| compound | symmetry | system | theory | surface energy [J/m²] |
|---|---|---|---|---|
| BaNiRh(2 0 1) | C2/m | - | ML-r²SCAN | 0.6 |
| Br4KORe(0 1 0) | C2/m | - | ML-r²SCAN | 0.1 |
| Cu6GaGe(1 0 3) | Pmm2 | - | ML-r²SCAN | 1.3 |
| As2Se4Sr(1 0 1) | P1 | - | ML-r2SCAN+rVV10 | 0.3 |
| MgCuIn | Pnma | (001) surface | ML-r²SCAN | 0.9 |
| GeIn8P8S8Zn7(-1 3 5) | P1 | - | ML-r²SCAN | 0.6 |
| B2Hf5Mg(1 1 0) | I4/mcm | - | ML-r²SCAN | 1.9 |
| Ge2NNb3(2 1 1) | P4132 | - | ML-r2SCAN+rVV10 | 2.0 |
| Zr3Sn2ON | P2/m | (100) surface | ML-r²SCAN | 0.7 |
| TbNb2N4 | Cmcm | (010) surface | ML-GGA-PBEsol | 1.6 |
| BiRb2SbTe4(10-11) | R-3m | - | ML-r2SCAN+rVV10 | 0.3 |
| CoFeNb2SbSn(11-20) | R3m | - | ML-r2SCAN+rVV10 | 2.5 |